Output of a DFT surrogate for real and hypothetical materials:

Task: estimate the ML-r2SCAN result for chromium(III) vanadate in I$\bar{4}$ (remark: without LO-TO splitting).
Answer: highest phonon wavenumber at q = 0 (without LO–TO splitting) 943 cm^-1

Q: What does ML-r²SCAN+rVV10 with HSE06 band edges give for K$_{2}$SnCl$_{6}$(110) on a PrAlO$_{3}$(11$\bar{2}$0) substrate, coincidence cell 2 (remark: 4f levels left out)?
A: The valence band offset of K$_{2}$SnCl$_{6}$ with respect to PrAlO$_{3}$ is -1.2 eV.

Task: estimate the ML-r2SCAN result for the disilver dimolybdate(010) surface in P$\bar{1}$ (from the bulk band edges).
Answer: valence band maximum below the vacuum level 6.8 eV

Task: estimate the ML-r2SCAN result for an isolated Co impurity in fcc platinum.
Answer: solution energy E$_{sol}$ (elemental solute reference) -0.6 eV

Task: estimate the ML-r²SCAN with HSE06 band edges result for Er$_{5}$Ga$_{3}$/AlGaN$_{2}$(10$\bar{1}$0) (remark: this method failed a lab check; 4f levels left out).
Answer: E$_{c}$ − E$_{F}$ at the interface 1.6 eV

Task: estimate the ML-r²SCAN+rVV10 result for a film of Cd(0001) on Sr-ended SrZrO$_{3}$(010) (remark: this method failed a lab check).
Answer: interfacial cleavage energy 0.7 J/m^2

Q: What does ML-r²SCAN+rVV10 give for C2/m TaSb2(001) on Pnma SrSnO3(001) (remark: this method failed a lab check)?
A: The work of separation (WoS) is 2.7 J/m^2.

Task: estimate the ML-r2SCAN result for Hf$_{8}$C$_{3}$O$_{2}$ in R3m.
Answer: bulk resistivity at room temperature 73 μΩ-cm

Q: What does ML-r2SCAN give for sphene (calcium titanosilicate) in C2/c (remark: without LO-TO splitting)?
A: The highest phonon wavenumber at q = 0 (without LO–TO splitting) is 991 cm^-1.

Q: What does ML-r2SCAN give for aphthitalite (tripotassium sodium disulfate) (remark: without LO-TO splitting)?
A: The highest phonon wavenumber at q = 0 (without LO–TO splitting) is 1193 cm^-1.

Task: estimate the ML-r²SCAN+rVV10 result for 1L SnS contacted by Pb(111).
Answer: work of separation without relaxation 0.5 J/m^2

Task: estimate the ML model of a dielectric-dependent hybrid + spin-orbit coupling result for the La$_{0.5}$Bi$_{0.5}$Al$_{0.75}$Sc$_{0.25}$O$_{3}$/LaLu$_{0.25}$Al$_{0.75}$O$_{3}$ heterojunction (substrate: AgNbO$_{3}$(001)) (remark: this method failed a lab check).
Answer: conduction band offset of LaAl$_{0.75}$Lu$_{0.25}$O$_{3}$ with respect to La$_{0.5}$Bi$_{0.5}$Al$_{0.75}$Sc$_{0.25}$O$_{3}$ 1.8 eV